Surrogate-model predictions

Within estimated r2SCAN+rVV10, cubic HfN(100) on a rhombohedral AgInO2(11-20) substrate (remark: this method failed a lab check: work of separation) is found to have a work of separation W_sep of 2.67 J/m2.
tetragonal Zr5Te4(110) on a cubic Rh(100) substrate was studied in estimated r2SCAN+rVV10, where its work of separation W_sep equals 2.74 J/m2.
cubic LaPb3(110) on a monoclinic Cu2GeSe3(010) substrate was studied in estimated r2SCAN+rVV10 (remark: this method failed a lab check: work of separation), where its work of separation W_sep equals 1.3 J/m2.
CuAu(101) on Al-ended V2AlC(0001) (211 MAX structure) was studied in estimated r2SCAN+rVV10 (remark: this method has passed no lab check, and failed one on pairs that react), where its work of separation W_sep equals 3.22 J/m2.